{"compound": "AgCd2AlTe4", "space_group": "I-42m", "method": "ML-r2SCAN+rVV10 and r2SCAN", "elastic stiffness constant C11 [GPa]": 57}
{"compound": "Nb2HfB6", "space_group": "P6/mmm", "method": "ML-DFT (r2SCAN)", "elastic stiffness constant C11 [GPa]": 615}
{"compound": "NiSi(BO3)2", "space_group": "R-3", "method": "ML-r2SCAN+U", "elastic stiffness constant C11 [GPa]": 486}
{"compound": "monoclinic LaY4As2Se", "space_group": "P2/m, no. 10", "method": "ML-r2SCAN+rVV10", "elastic stiffness constant C11 [GPa]": 127}
{"compound": "orthorhombic Ru3Os2Ir5Nb5Ta5", "space_group": "Pmm2, no. 25", "method": "ML-DFT (r2SCAN)", "elastic stiffness constant C11 [GPa]": 461}
{"compound": "monoclinic TaInO2", "space_group": "C2/m, no. 12", "method": "ML-r2SCAN+U", "elastic stiffness constant C11 [GPa]": 179}
{"compound": "monoclinic GaMgNaF6", "space_group": "Pc, no. 7", "method": "ML-DFT (r2SCAN)", "elastic stiffness constant C11 [GPa]": 120}
{"compound": "rhombohedral Ag7SbTe6", "space_group": "R3, no. 146", "method": "ML-r2SCAN+rVV10", "elastic stiffness constant C11 [GPa]": 65}
{"compound": "Ca2MgPd3Sb4", "space_group": "P-4m2", "method": "ML-DFT (r2SCAN)", "elastic stiffness constant C11 [GPa]": 96}
{"compound": "orthorhombic SnCo2Y2C", "space_group": "Immm, no. 71", "method": "ML-DFT (r2SCAN)", "elastic stiffness constant C11 [GPa]": 198}
{"compound": "CsHf3Bi4Sb", "space_group": "P3m1", "method": "ML-DFT (r2SCAN)", "elastic stiffness constant C11 [GPa]": 77}
{"compound": "orthorhombic PtSr4Te3", "space_group": "Cmmm, no. 65", "method": "ML-r2SCAN+rVV10", "elastic stiffness constant C11 [GPa]": 76}
{"compound": "monoclinic TlAgSO2F6", "space_group": "P21/c, no. 14", "method": "ML-DFT (r2SCAN)", "elastic stiffness constant C11 [GPa]": 37}
{"compound": "CdBiSe2F", "space_group": "P4/nmm", "method": "ML-r2SCAN+rVV10", "elastic stiffness constant C11 [GPa]": 108}
{"compound": "monoclinic Sn2MgCa2Sr", "space_group": "P21, no. 4", "method": "ML-DFT (r2SCAN)", "elastic stiffness constant C11 [GPa]": 71}
{"compound": "MgPd2Zn", "space_group": "R-3m", "method": "ML-DFT (r2SCAN)", "elastic stiffness constant C11 [GPa]": 205}
{"compound": "tetragonal MoNi4Ga5", "space_group": "P4/mmm, no. 123", "method": "ML-DFT (r2SCAN)", "elastic stiffness constant C11 [GPa]": 227}
{"compound": "BaYCo4O7", "space_group": "Cmc21", "method": "ML-r2SCAN+U", "elastic stiffness constant C11 [GPa]": 178}
{"compound": "tetragonal In4BeTi5", "space_group": "P4/mmm, no. 123", "method": "ML-DFT (r2SCAN)", "elastic stiffness constant C11 [GPa]": 191}
{"compound": "Ti4SnS8", "space_group": "R-3m", "method": "ML-DFT (r2SCAN)", "elastic stiffness constant C11 [GPa]": 118}
{"compound": "trigonal Fe10Ni6O21", "space_group": "P-3, no. 147", "method": "ML-r2SCAN+U", "elastic stiffness constant C11 [GPa]": 306}
{"compound": "triclinic Fe14Al9ZrTb3O41", "space_group": "P-1, no. 2", "method": "ML-r2SCAN+U", "elastic stiffness constant C11 [GPa]": 329}
{"compound": "orthorhombic ZnLu2Y2B2", "space_group": "Immm, no. 71", "method": "ML-DFT (r2SCAN)", "elastic stiffness constant C11 [GPa]": 147}
{"compound": "hexagonal Al2Pd4ZrLa", "space_group": "P-6m2, no. 187", "method": "ML-DFT (r2SCAN)", "elastic stiffness constant C11 [GPa]": 182}